Estimates, from a fitted model

Each compound, then its ML-estimated Debye characteristic temperature [K]
Sr8Ga39.14Si6.86: 297
CaNa5As3 (#63): 291
Al0.94In0.06Sb: 286
Ti(WO4)2: 336
PS2: 205
CaCo1.7484Ni0.1116As2: 269
CaMg2P2: 470